Neural-network predictions for real and hypothetical materials (not calculations)

ML-DFT-r2SCAN predicts that crystalline Ta3AlN4 on amorphous ZrO2 (remark: a learned potential made the glass; this method failed a lab check) has an EWF of 3.93 eV. ML-DFT-r2SCAN predicts that TaPd$_3$/amorphous alumina (remark: a learned potential made the glass; this method failed a lab check) has an EWF of 4.55 eV. ML-DFT-r2SCAN predicts that crystalline ScMo/amorphous alumina (remark: a learned potential made the glass; this method failed a lab check) has an EWF of 3.45 eV. ML-DFT-r2SCAN gives Ba3Lu on amorphous Al2O3 with 2 O/nm² between them (remark: a learned potential made the glass; this method failed a lab check) an EWF of 3.14 eV. ML-DFT-r2SCAN gives largely disordered CdPt/amorphous hafnium oxide, with 2 interfacial O atoms per nm² (remark: a learned potential made the glass; this method failed a lab check) an EWF of 5.15 eV. ML-DFT-r2SCAN gives Cd$_3$Si/amorphous alumina, with 4.5 interfacial O atoms per nm² (remark: a learned potential made the glass; this method failed a lab check) an EWF of 4.71 eV. ML-DFT-r2SCAN gives crystalline ScC on amorphous HfSiO4 with 4.5 O/nm² between them (remark: a learned potential made the glass; this method failed a lab check) an EWF of 3.77 eV. ML-DFT-r2SCAN gives largely disordered Tl3Ni on amorphous SiO2 (remark: a learned potential made the glass; this method failed a lab check) an EWF of 3.69 eV. ML-DFT-r2SCAN gives Pt$_3$Bi/amorphous hafnium oxide (remark: a learned potential made the glass; this method failed a lab check) an EWF of 4.58 eV. ML-DFT-r2SCAN gives Nb$_3$Ni/amorphous silica (remark: a learned potential made the glass; this method failed a lab check) an EWF of 4.04 eV. ML-DFT-r2SCAN gives crystalline AgTi/amorphous zirconia (remark: a learned potential made the glass; this method failed a lab check) an EWF of 3.68 eV. ML-DFT-r2SCAN predicts that crystalline La$_3$Mo/amorphous hafnium oxide (remark: a learned potential made the glass; this method failed a lab check) has an EWF of 3.32 eV. ML-DFT-r2SCAN predicts that crystalline BaWC2 on amorphous HfO2 (remark: a learned potential made the glass; this method failed a lab check) has an EWF of 3.56 eV. ML-DFT-r2SCAN gives Au$_3$Be/amorphous alumina (remark: a learned potential made the glass; this method failed a lab check) an EWF of 4.37 eV. ML-DFT-r2SCAN predicts that Bi$_3$Fe/amorphous hafnium oxide (remark: a learned potential made the glass; this method failed a lab check) has an EWF of 4.37 eV. ML-DFT-r2SCAN gives Nb$_3$Fe/amorphous zirconia (remark: a learned potential made the glass; this method failed a lab check) an EWF of 3.90 eV. ML-DFT-r2SCAN predicts that largely disordered Lu3W on amorphous ZrO2 with 4.5 O/nm² between them (remark: a learned potential made the glass; this method failed a lab check) has an EWF of 3.45 eV. ML-DFT-r2SCAN predicts that Al$_3$Cr/amorphous silica (remark: a learned potential made the glass; this method failed a lab check) has an EWF of 3.92 eV. ML-DFT-r2SCAN gives crystalline MoWC$_2$/amorphous hafnium oxide, with 4.5 interfacial O atoms per nm² (remark: a learned potential made the glass; this method failed a lab check) an EWF of 4.55 eV. ML-DFT-r2SCAN predicts that IrSc on amorphous HfO2 (remark: a learned potential made the glass; this method failed a lab check) has an EWF of 3.62 eV. ML-DFT-r2SCAN gives ruthenium aluminide/amorphous silica (remark: a learned potential made the glass; this method failed a lab check) an EWF of 4.09 eV. ML-DFT-r2SCAN predicts that crystalline AgNi/amorphous alumina (remark: a learned potential made the glass; this method failed a lab check) has an EWF of 4.52 eV. ML-DFT-r2SCAN predicts that largely disordered Tl$_3$Mg/amorphous alumina (remark: a learned potential made the glass; this method failed a lab check) has an EWF of 3.62 eV. ML-DFT-r2SCAN gives crystalline Ir3MoN4 on amorphous Al2O3 with 4.5 O/nm² between them (remark: a learned potential made the glass; this method failed a lab check) an EWF of 5.44 eV. ML-DFT-r2SCAN predicts that Al$_3$Ba/amorphous silica (remark: a learned potential made the glass; this method failed a lab check) has an EWF of 2.94 eV. ML-DFT-r2SCAN predicts that crystalline HfTiC$_2$/amorphous hafnium oxide, with 2 interfacial O atoms per nm² (remark: a learned potential made the glass; this method failed a lab check) has an EWF of 3.82 eV. ML-DFT-r2SCAN predicts that Rh$_3$Al/amorphous zirconia (remark: a learned potential made the glass; this method failed a lab check) has an EWF of 4.48 eV. ML-DFT-r2SCAN predicts that VIr/amorphous alumina (remark: a learned potential made the glass; this method failed a lab check) has an EWF of 4.32 eV. ML-DFT-r2SCAN gives Co$_3$Pb/amorphous alumina (remark: a learned potential made the glass; this method failed a lab check) an EWF of 4.33 eV. ML-DFT-r2SCAN predicts that Al3Lu on amorphous SiO2 (remark: a learned potential made the glass; this method failed a lab check) has an EWF of 3.75 eV. ML-DFT-r2SCAN gives Cd$_3$Bi/amorphous hafnium oxide, with 2 interfacial O atoms per nm² (remark: a learned potential made the glass; this method failed a lab check) an EWF of 4.54 eV. ML-DFT-r2SCAN predicts that ScHf/amorphous alumina (remark: a learned potential made the glass; this method failed a lab check) has an EWF of 3.50 eV.